Pb(111)/single-layer arsenene contact
functional: ML-r²SCAN+rVV10
unrelaxed work of separation: 0.41 J/m²

orthorhombic NaBF₄ (001) [No. 62], from the bulk band edges
functional: ML-HSE06
ionization energy: 10.94 eV

hexagonal Ir₃Ga₂Ti₃Li₉ [No. 194]
functional: ML-r2SCAN
formation energy: -0.37 eV per atom

monoclinic Ti₃GeAs₅ (010) [No. 6]
functional: an ML model of the study of adsorption in HSE06 (starting from r²SCAN's structures)
adsorption energy of S by HSE06: -1.15 eV

Al₀.₉Mg₀.₁O₁.₂₄N₀.₁₄/GaN interface
functional: ML-r²SCAN with hybrid band edges
remark: a learned potential made the glass; this method failed a lab check
electron barrier: 2.22 eV

glassy AlLaOx (Al:La = 93:7)
functional: ML-r²SCAN+rVV10
remark: a learned potential made the glass
formation energy: -3.28 eV/atom

MoNi4 on 4H-SiC(000-1)
functional: ML-r²SCAN with HSE06 band edges
remark: this method failed a lab check
electron barrier: 1.32 eV

monoclinic Co₁₀Fe₂Ga₃₉LaRb₆ [No. 12]
functional: ML-r²SCAN+rVV10
bulk modulus: 49.1 GPa

P21 Te2O5(001) on R-3m NaInS2(10-14)
functional: ML-r²SCAN+rVV10 with HSE06 band edges
valence offset (film less substrate): -2.00 eV

orthorhombic AlVGe [No. 43]
functional: ML-r2SCAN
plasma frequency: 2.95 eV

AlN(101̄0) covered by Sc₂Pt
functional: ML-r²SCAN with HSE06 band edges
remark: this method failed a lab check
electron barrier: 2.65 eV

orthorhombic Th₂ZnO₅ [No. 63]
functional: ML-r2SCAN
mean lattice thermal conductivity with one isotope of each element at 300 K by the Boltzmann equation in r2SCAN: 3.8 W/(m K)

glassy lutetium yttrium strontium oxynitride (Lu₀.₅₉Y₀.₂₇Sr₀.₁₄O₀.₉₈₈N₀.₂₉₅)
functional: ML-r2SCAN
remark: a learned potential made the glass
static dielectric constant: 17.3

AlP/In₀.₇₅Al₀.₂₅As₀.₂₅P₀.₇₅ heterojunction (substrate: InP(001))
functional: ML-HSE06+SOC
remark: this method failed a lab check
hole barrier from the first layer into the second: -0.17 eV

amorphous Ta56Si44 oxide
functional: an ML model of a learned potential
density: 4.76 g/cm³

Ca2SiWO6 [P-1]
functional: ML-r²SCAN+U
bulk modulus: 172 GPa

monoclinic Ga₃ScN₄ [No. 8], Vac_Sc migration, ion charge: 3, path: the easiest
functional: ML-r²SCAN on a learned potential's paths
migration barrier: 1.20 eV

rhombohedral GaCdPS [No. 160], Mg substituting for Ga, growth conditions most conducive to defect formation
functional: ML-r²SCAN with HSE06 band edges
remark: further charges may be stable
formation energy with Fermi level in mid gap: 0.93 eV

tetragonal Pt₅Mg₄Y [No. 123]
functional: ML-r2SCAN
bulk modulus: 127 GPa

PuBrCl3 [Cmcm]
functional: ML-r²SCAN+rVV10 and PBEsol+U
electronic permittivity: 4.81

rhombohedral Au₂Ti₂C (0001) [No. 166]
functional: ML-RPBE
adsorption energy of N by RPBE: 2.69 eV

Re(0001)/single-layer PbI₂ contact
functional: ML-r²SCAN+rVV10
unrelaxed work of separation: 0.68 J/m²

orthorhombic CuC₂N₃ [No. 63], Se interstitial
functional: ML-HSE06
remark: further charges may be stable
transition level above valence band (+1/0): 0.67 eV

amorphous Si17As11Sb8Te64 (at.%)
functional: ML-r²SCAN+D3
remark: a learned potential made the glass
predicted gap without tail states: 1.16 eV